At the ML-r2SCAN+rVV10 level, the HfSe₂ monolayer/NbC(100) interface shows a work of adhesion W_adh for rigid separation of 0.84 J/m^2.

At the ML-r2SCAN with HSE06 band edges level, a Mg vacancy defect in CaLiMgNaP₂ (space group No. 156) (remark: further charges may be stable) shows a transition level ε(0/-) measured from the VBM of 0.20 eV.

At the ML-r2SCAN with HSE06 band edges level, a HfRh₃/GaN(0001) stack (remark: this method failed a lab check) shows an n-type Schottky barrier of 1.36 eV.

At the ML-r2SCAN+rVV10 level, the HfGeO₄(001) (scheelite type)/Bi(0001) interface (remark: this method failed a lab check) shows an interfacial work of separation of 0.31 J/m^2.

According to ML-r²SCAN, Ba₇Hf₂O₂₁Ta₄ (space group No. 166) (remark: without LO-TO splitting) has a highest phonon wavenumber at q = 0 (without LO–TO splitting) of 858 cm⁻¹.

According to an ML model of a dielectric-dependent hybrid + spin-orbit coupling, a PbHf₀.₂₅Sn₀.₇₅O₃/LaAl₀.₅Y₀.₅O₃ heterostructure, (001) orientation, at the in-plane lattice constant of BaTiO₃ (remark: this method failed a lab check) has a VBM of PbHf₀.₂₅Sn₀.₇₅O₃ relative to LaAl₀.₅Y₀.₅O₃ of 0.59 eV.

At the ML-r²SCAN level, a dilute Mn dopant in W (space group No. 229) shows an E_sol relative to the pure solute element of 0.63 eV.

According to ML-r²SCAN, GeO₄Rb₂Sr (space group No. 82) has a r2SCAN high-frequency relative permittivity of 2.79.

According to ML-r²SCAN, a dilute Nb dopant in Ru (space group No. 194) has an E_sol relative to the pure solute element of -0.55 eV.

According to an ML model of a dielectric-dependent hybrid + spin-orbit coupling, PbZrO3/BaHf0.75Sn0.25O3 on BaZrO3(001) (remark: this method failed a lab check) has a CBM of BaHf₀.₇₅Sn₀.₂₅O₃ relative to PbZrO₃ of 1.59 eV.

According to ML-r²SCAN, NSc₂Zn (space group No. 194) (remark: without LO-TO splitting) has a highest phonon wavenumber at q = 0 (without LO–TO splitting) of 508 cm⁻¹.

At the ML-r2SCAN+rVV10 level, melt-quenched amorphous B₂O₃-Y₂O₃-SiO₂ (34.4 mol% B₂O₃ and 25.6 mol% Y₂O₃, balance SiO₂) (remark: a learned potential made the glass) shows a Young modulus of 75 GPa.

According to ML-r2SCAN with HSE06 band edges, Au incorporated on the Ga sublattice in Ga₂O₃ (space group No. 167) (in the growth that favours it most) (remark: further charges may be stable) has a formation energy (EF = Eg/2) of 3.18 eV.

At the ML-r²SCAN level, CoS₃Ti₈ (space group No. 123) shows a modulus of rigidity of 75 GPa.

At the ML-r²SCAN level, K₂O₄SiZn (space group No. 11) shows an average electron effective mass of 0.46 m_0.

According to ML-r2SCAN+rVV10, melt-quenched amorphous Si₄₂Ge₃₆Te₂₂ (remark: a learned potential made the glass) has a Young modulus of 64 GPa.

According to ML-r2SCAN+rVV10, the S-terminated Ti₂SC(0001) (211 MAX type)/Pt(001) interface (remark: this method failed a lab check) has an interfacial work of separation of 2.35 J/m^2.

According to ML-r2SCAN+rVV10, Br₄InRb (space group No. 52) (remark: without LO-TO splitting) has a highest phonon wavenumber at q = 0 (without LO–TO splitting) of 234 cm⁻¹.

At the ML-r²SCAN level, As₂IrNb₂Rh (space group No. 216) (at 300 K) shows a lattice thermal conductivity without isotope scattering of 19.2 W/mK.

According to an ML model of a dielectric-dependent hybrid + spin-orbit coupling, a β-LuScO₃/β-AlIn₀.₂₅Ga₀.₇₅O₃ heterostructure, (2̄01) orientation, at the in-plane lattice constant of β-Ga₂O₃ (remark: this method failed a lab check) has a VBM of β-LuScO₃ relative to β-AlIn₀.₂₅Ga₀.₇₅O₃ of 0.61 eV.

According to ML-r2SCAN+rVV10 with HSE06 band edges, Os(0001) on Ga2O3(01−12) (corundum structure) has an n-type Schottky barrier of 1.53 eV.

According to an ML model of a dielectric-dependent hybrid + spin-orbit coupling, a β-(Al₀.₇₅In₀.₂₅)₂O₃/β-Al₁.₂₅In₀.₂₅Ga₀.₅O₃ heterostructure, (010) orientation, at the in-plane lattice constant of β-Al₁.₅Ga₀.₅O₃ (remark: this method failed a lab check) has a CBM of β-Al₁.₂₅In₀.₂₅Ga₀.₅O₃ relative to β-Al₁.₅In₀.₅O₃ of -0.02 eV.

According to an ML model of a learned potential, melt-quenched amorphous Ti₀.₄₅Si₀.₃₅Al₀.₂O₁.₄₈N₀.₂₈ has a mass density ρm of 3.28 g/cm^3.

According to an ML model of a learned potential, melt-quenched amorphous Si₀.₄₄Mg₀.₂₈Ta₀.₂₈O₁.₂₈N₀.₃₈ has a mass density ρm of 4.50 g/cm^3.